{"formula": "PdMn(VO4)2", "sg": "R3", "xc": "ML-r²SCAN+U", "hole mass [m_e]": 6}
{"formula": "Co3LaO6", "sg": "C2/m, #12", "case": "(10-1) slab, from the bulk band edges", "xc": "ML-HSE06", "ionization energy [eV]": 6.6}
{"formula": "Sc3CuAg2", "sg": "P21/c", "xc": "ML-r²SCAN", "estimated band gap [eV]": 0.0}
{"formula": "Ta2Zn4Fe3Au6", "sg": "C2/m", "case": "(131) surface", "xc": "ML-r²SCAN", "surface energy [J/m²]": 1.3}